Machine-learning estimates, not calculations

{"formula": "V(110) on top of NiSi(111)", "xc": "surrogate r2SCAN+rVV10", "remark": "this method has passed no lab check, and failed one on pairs that react", "work of separation [J/m²]": 4.56}